{"compound": "Co3InCu", "space_group": "Pm-3m", "method": "ML-DFT (r2SCAN)", "r.m.s. Fermi speed [×10⁵ m/s]": 5.2}
{"compound": "Y2ZnCu3", "space_group": "Pmm2", "method": "ML-DFT (r2SCAN)", "r.m.s. Fermi speed [×10⁵ m/s]": 5.3}
{"compound": "triclinic Fe₉V₈Al₄Ge₃", "space_group": "P1, #1", "method": "ML-DFT (r2SCAN)", "r.m.s. Fermi speed [×10⁵ m/s]": 1.6}
{"compound": "tetragonal Pd₆IrSn₄Ti₆Mg₄", "space_group": "I4/mmm, #139", "method": "ML-DFT (r2SCAN)", "r.m.s. Fermi speed [×10⁵ m/s]": 2.7}
{"compound": "orthorhombic CaSi₄Ag₅Au₂", "space_group": "Imma, #74", "method": "ML-DFT (r2SCAN)", "r.m.s. Fermi speed [×10⁵ m/s]": 6.4}
{"compound": "rhombohedral Mo₄CrScLa₄C₈", "space_group": "R3̄m, #166", "method": "ML-DFT (r2SCAN)", "r.m.s. Fermi speed [×10⁵ m/s]": 2.6}
{"compound": "monoclinic ZnAl₂Y₂", "space_group": "C2/c, #15", "method": "ML-DFT (r2SCAN)", "r.m.s. Fermi speed [×10⁵ m/s]": 3.4}
{"compound": "triclinic Sn₂Co₅In₃Ge₅", "space_group": "P1̄, #2", "method": "ML-DFT (r2SCAN)", "r.m.s. Fermi speed [×10⁵ m/s]": 3.2}
{"compound": "Sr3PdZn", "space_group": "Pbcm", "method": "ML-DFT (r2SCAN)", "r.m.s. Fermi speed [×10⁵ m/s]": 3.5}
{"compound": "triclinic SnInAg", "space_group": "P1̄, #2", "method": "ML-DFT (r2SCAN)", "r.m.s. Fermi speed [×10⁵ m/s]": 10}
{"compound": "NbPdP", "space_group": "Pnma", "method": "ML-DFT (r2SCAN)", "r.m.s. Fermi speed [×10⁵ m/s]": 4.2}
{"compound": "orthorhombic Ni₈In₁₂LaCa", "space_group": "Cmcm, #63", "method": "ML-DFT (r2SCAN)", "r.m.s. Fermi speed [×10⁵ m/s]": 4.2}
{"compound": "tetragonal Pd₆HfNb", "space_group": "P4/mmm, #123", "method": "ML-DFT (r2SCAN)", "r.m.s. Fermi speed [×10⁵ m/s]": 2.9}
{"compound": "Ca2IrPtGa4", "space_group": "Immm", "method": "ML-DFT (r2SCAN)", "r.m.s. Fermi speed [×10⁵ m/s]": 5.5}
{"compound": "tetragonal CuTi₄Hf", "space_group": "P4/mmm, #123", "method": "ML-DFT (r2SCAN)", "r.m.s. Fermi speed [×10⁵ m/s]": 2.7}
{"compound": "ScCu2Ag2", "space_group": "I4/mmm", "method": "ML-DFT (r2SCAN)", "r.m.s. Fermi speed [×10⁵ m/s]": 6.4}
{"compound": "monoclinic PtIn₅Ba₁₂", "space_group": "C2/m, #12", "method": "ML-r2SCAN+rVV10", "r.m.s. Fermi speed [×10⁵ m/s]": 2.1}
{"compound": "monoclinic Ni₃CrSb₄", "space_group": "Pm, #6", "method": "ML-DFT (r2SCAN)", "r.m.s. Fermi speed [×10⁵ m/s]": 4.2}
{"compound": "tetragonal Pd₁₂Cu₃Ge", "space_group": "P4/mmm, #123", "method": "ML-DFT (r2SCAN)", "r.m.s. Fermi speed [×10⁵ m/s]": 3.2}
{"compound": "orthorhombic W₃V₃Ge₈", "space_group": "Pmm2, #25", "method": "ML-DFT (r2SCAN)", "r.m.s. Fermi speed [×10⁵ m/s]": 2.5}
{"compound": "TiNiAuAl", "space_group": "F-43m", "method": "ML-DFT (r2SCAN)", "r.m.s. Fermi speed [×10⁵ m/s]": 4.0}
{"compound": "orthorhombic BiZr₄P₂", "space_group": "Cmcm, #63", "method": "ML-DFT (r2SCAN)", "r.m.s. Fermi speed [×10⁵ m/s]": 3.2}
{"compound": "rhombohedral ordered Ti₆In₀.₁₂₅Ga₀.₈₇₅O", "space_group": "R3̄, #148", "method": "ML-DFT (r2SCAN)", "r.m.s. Fermi speed [×10⁵ m/s]": 1.4}
{"compound": "rhombohedral Sc₂B₂Se", "space_group": "R3̄m, #166", "method": "ML-DFT (r2SCAN)", "r.m.s. Fermi speed [×10⁵ m/s]": 4.8}
{"compound": "orthorhombic Ni₈Sb₇AsP₇N", "space_group": "Pmmm, #47", "method": "ML-DFT (r2SCAN)", "r.m.s. Fermi speed [×10⁵ m/s]": 4.6}
{"compound": "orthorhombic Pt₆YBa₅", "space_group": "Cmmm, #65", "method": "ML-DFT (r2SCAN)", "r.m.s. Fermi speed [×10⁵ m/s]": 6.8}
{"compound": "tetragonal TaCuV", "space_group": "I4mm, #107", "method": "ML-DFT (r2SCAN)", "r.m.s. Fermi speed [×10⁵ m/s]": 3.5}
{"compound": "Ti8Sc4Se3O", "space_group": "P-3m1", "method": "ML-DFT (r2SCAN)", "r.m.s. Fermi speed [×10⁵ m/s]": 1.9}
{"compound": "hexagonal In₂Ni₃Sb", "space_group": "P6/mmm, #191", "method": "ML-DFT (r2SCAN)", "r.m.s. Fermi speed [×10⁵ m/s]": 5.7}
{"compound": "orthorhombic Pa₂PdS₆", "space_group": "Pccm, #49", "method": "ML-r2SCAN+rVV10", "r.m.s. Fermi speed [×10⁵ m/s]": 2.1}
{"compound": "orthorhombic Ni₅Li₂Si", "space_group": "Pbam, #55", "method": "ML-DFT (r2SCAN)", "r.m.s. Fermi speed [×10⁵ m/s]": 2.6}
{"compound": "tetragonal AuGa₃Y₄SrBa", "space_group": "P4̄m2, #115", "method": "ML-DFT (r2SCAN)", "r.m.s. Fermi speed [×10⁵ m/s]": 2.8}